Estimates from a network trained on simulations for materials that may not exist (not simulated directly)

When BaSr7Sn4Se2O14 [P-1] is calculated with ML-r2SCAN, the clamped-ion dielectric permittivity ε(∞) is 4.15.

We ran ML-HSE06 on SrCa₇O₁₆ [R3̄] and found that its clamped-ion dielectric permittivity ε(∞) is 2.92.

We ran ML-r2SCAN and r2SCAN+rVV10 on LiInP₂Se₆ [P3̄1c] and found that its clamped-ion dielectric permittivity ε(∞) is 6.92.

We ran ML-HSE06 on Dy7ErAg8S16 [I41/amd] and found that its clamped-ion dielectric permittivity ε(∞) is 6.64.

We ran ML-r2SCAN on TlAgF₂ [R3̄m] and found that its r2SCAN high-frequency relative permittivity is 4.06.

When BaSrSb₂Br₂O₄ [Cmcm] is calculated with ML-HSE06, the clamped-ion dielectric permittivity ε(∞) is 3.93.

We ran ML-HSE06 on Na3ScV2O8 [Pnnm] and found that its clamped-ion dielectric permittivity ε(∞) is 3.14.

We ran ML-HSE06, on the structure from HSEsol on AgGa3Sb2S2 [P-1] and found that its HSE06 electronic dielectric constant is 10.0.

When Li₈Cu₄Te₃S₁₅ [P2₁/c] is calculated with ML-r2SCAN, the r2SCAN high-frequency relative permittivity is 7.19.

We ran ML-r2SCAN+U and HSE06 on FeV2TeO8 [P-1] and found that its clamped-ion dielectric permittivity ε(∞) is 4.84.

We ran ML-r2SCAN on Ca₂PbFe₆O₁₂ [R3̄] and found that its r2SCAN high-frequency relative permittivity is 5.89.

When CaZr(FeO₃)₂ [P6₃/m] is calculated with ML-r2SCAN, the r2SCAN high-frequency relative permittivity is 4.79.

We ran ML-HSE06 on Cs₂CuTaSe₄ [Fddd] and found that its clamped-ion dielectric permittivity ε(∞) is 4.19.

When Cu(TeCN)2 [C2/m] is calculated with ML-HSE06, the clamped-ion dielectric permittivity ε(∞) is 5.97.

When Ni₂ZrIn₂Se₅ [Cm] is calculated with ML-r2SCAN, the clamped-ion dielectric permittivity ε(∞) is 17.5.

We ran ML-r2SCAN on In₂(CN₂)₃ [R3̄c] and found that its clamped-ion dielectric permittivity ε(∞) is 3.82.